Estimates, from a fitted model

# ML-estimated static dielectric constant; ML-estimated band gap [eV]
LaNb0.91Sb0.09O4 21 4.23
PbSn0.3Ti0.7O3 410 3.61
Ca2Y2Ga3HO10 15 4.73
MnHSe2 12 1.40
Nd2P3H3O9 8 6.78
BaPr2Fe2O7 (I4/mmm) 27 2.18
Ba2Nb4Ni3O15 27 2.67
LaTiO2.55S0.45 22 0.52
Cu2MoO4 (Pnma) 7.6 2.42
Ba2Sr0.06Yb0.94NbCe0.018O6.04 35 3.86
Be0.09Cu0.91O 10 1.69
Ca2Sc2NbAs3O15 13 3.87
gadolinium titanium niobate (GdTiNbO6) 31 3.77
Zn3Ga10TeS20 9 3.08
GdAlCuNiO5 14 2.22
Ca4PrCr3O10 16 2.80
CaCuGeH2O5 9 3.25
Rb3TeNO4 7.1 3.51
Na1.3Ag0.7MoO4 9 3.41
Na16Ta2N8O 11 1.98
Ba2Tb2MnO7 20 2.03
SrAlPO5 9 7.44
Sr3CuAs2O9 9 2.81
Bi0.03Yb0.97VO4 13 3.71
Cs4FeO7Pr 12 1.86
NaI3O8 11 4.03
Ba2NiMn2O7 15 1.68
YIO 11 4.64
AgYbTe2 19 0.87
DyHfVO6 16 3.17
EuLiZrSe4 18 1.16
YAlS3 13 3.26